Q: What does ML-r2SCAN+rVV10 give for Va_Sn[0] in orthorhombic SnSe [#62] (tin-rich environment)?
A: The E_form is 1.8 eV.

Task: estimate the ML-r2SCAN+rVV10 result for the (102) surface of LiO2 [Pbca].
Answer: workfunction 4.9 eV